# Output of a DFT surrogate

Formula  Symmetry  System  Theory  Remark  VBM depth below vacuum [eV]
BaNd2S4  Pnma  (101) surface, from the bulk band edges  ML-HSE06 hybrid DFT  4f levels left out  6.26
CuHg2GeO4  P321  (10-10) facet, from the bulk band edges  ML-r2SCAN meta-GGA  -  6.26
MnGeF6  R-3  (01-12) facet, from the bulk band edges  ML-r²SCAN+U  -  8.51
CaB2O4  I422  (110) surface, from the bulk band edges  ML-r2SCAN meta-GGA  -  6.80
Na4WSe4S  Pna2_1  (120) facet, from the bulk band edges  ML-HSE06 hybrid DFT  -  5.24
C16H12MgN12  P-1  (102) facet, from the bulk band edges  ML-HSE06 hybrid DFT  -  6.76
PaMnCSb  P4/nmm  (001) facet, from the bulk band edges  ML-HSE06 hybrid DFT  -  5.19
TiSi2-type RuAl2  -  (010) facet, from the bulk band edges  ML-HSE06 hybrid DFT  -  4.50
NaMg2GaTe4  I-42m  (101) surface, from the bulk band edges  ML-r²SCAN+rVV10  -  5.40
AgAlS2  P3m1  (11-20) facet, from the bulk band edges  ML-HSE06 hybrid DFT  -  6.37
Zn2GaF7  P-1  (11-1) facet, from the bulk band edges  ML-HSE06 hybrid DFT  -  10.78
MgMnSe2  R-3m  (10-11) facet, from the bulk band edges  ML-r2SCAN meta-GGA  -  5.15
K4Zr(CO2)6  R-3  (10-11) surface, from the bulk band edges  ML-HSE06 hybrid DFT  -  6.58
NaCr3O8  C2/m  (31-1) facet, from the bulk band edges  ML-HSE06 hybrid DFT  -  8.40
C18H15NO5  Cc  (201) facet, from the bulk band edges  ML-r2SCAN meta-GGA  -  5.66
RbNaGeO3  Pna21  (010) surface, from the bulk band edges  ML-HSE06 hybrid DFT  -  4.78